Compound & Symmetry & System & Method & Remark & Result \\
\hline
lead zirconate/BaSn0.75Ge0.25O3 on Ba0.5Ca0.5Hf0.5Ti0.5O3(001) & - & - & an ML model of a dielectric-dependent hybrid + SOC & this method failed a lab check & barrier height for electrons going from the first layer to the second layer -1.89 eV \\
In0.625Ga0.375As/In0.0625Al0.9375Sb on InAs(001) & - & - & ML-HSE06 + SOC & this method failed a lab check & barrier height for holes going from the first layer to the second layer -0.16 eV \\
AgZnGaTe3 & Cc, No. 9 & temperature: 300 & ML-r2SCAN+rVV10 & - & r2SCAN-BTE orientationally averaged lattice thermal conductivity at 300 K in the isotopically pure limit 2.64 W/(m K) \\
SrHgNpBr6 & C2/c & - & ML-HSE06 & - & estimated energy band gap 1.70 eV \\
GaAs0.1875Sb0.8125/In0.25Al0.75As on Al0.625Ga0.375As0.4375Sb0.5625(001) & - & - & ML-HSE06 + SOC & this method failed a lab check & barrier height for holes going from the first layer to the second layer 0.95 eV \\
Hf12Si2B2PtRh & C2, No. 5 & - & ML-r2SCAN & - & estimated energy band gap 0.00 eV \\
amorphous Si83Fe17 oxide & - & - & ML-HSE06 & a learned potential made the glass & estimated electronic band gap taking tail states into account 5.32 eV \\
ScPbTe & P4/nmm & - & ML-r2SCAN & - & bulk modulus B 58 GPa \\
ZnAlSbSe(010) surface & Pmn21, No. 31 & - & an ML model of the study of adsorption in HSE06 (starting from r2SCAN's structures) & - & DFT-HSE06 adsorption energy of atomic sulfur 0.45 eV \\
Sc3FeC4 on top of aluminum phosphide (001) & - & - & ML-r2SCAN & - & specific interface energy γ_i 0.03 J/m² \\
AgCuSbO4 & Imma & - & ML-r2SCAN & without LO-TO splitting & highest optical phonon frequency at Γ 666 cm^-1 \\
zirconium(0001)–1L molybdenum ditelluride interface & - & - & ML-r2SCAN+rVV10 & - & unrelaxed work of separation W_sep 1.67 J/m² \\
MgHgSbSe3 & Cc, No. 9 & - & ML-r2SCAN+rVV10 & - & G-modulus 10.6 GPa \\
titanium(0001) on silicon carbide (110) (zinc blende type) & - & - & ML-r2SCAN+rVV10 & this method failed a lab check & work of separation W_sep 4.58 J/m² \\
scheelite-type KReO4(114) surface & - & - & ML-r2SCAN+rVV10 & - & specific surface energy 0.34 J/m² \\
NaMnBr5 & P-1, No. 2 & - & ML-HSE06 & - & estimated energy band gap 0.43 eV \\
1L tungsten diselenide with an a-Si0.9Sm0.1O1.95 overlayer & - & - & ML-r2SCAN with hybrid band edges, after melting in r2SCAN & this method failed a lab check; 4f levels left out & conduction band discontinuity (insulator minus the semiconductor) 2.08 eV \\
film of platinum(100) on Sr2PdO3(001) & - & - & ML-r2SCAN+rVV10 & this method failed a lab check & work of separation W_sep 1.40 J/m² \\
Hf4Ga10Cu5Si6N25 & P21, No. 4 & - & ML-HSE06 & - & estimated energy band gap 2.52 eV \\
Pm-3m Ni3Si(110) on Pa-3 PtP2(100) & - & - & ML-r2SCAN+rVV10 with HSE06 band edges & this method failed a lab check & n-type barrier height 1.06 eV \\
Ga2Cr3O12 & P-1, No. 2 & - & ML-r2SCAN+rVV10 & - & G-modulus 28.2 GPa \\
Se3H12Br12O2 & P-1 & - & ML-r2SCAN+rVV10 & - & effective mass (holes) 4.0 m0 \\
film of indium monoselenide (0001) (P63/mmc) on Ba5Sb4(100) & - & - & ML-r2SCAN+rVV10 & this method failed a lab check & work of separation W_sep 0.34 J/m² \\
La2V2Si2C & C2/m, No. 12 & - & ML-r2SCAN & - & bulk modulus B 91 GPa \\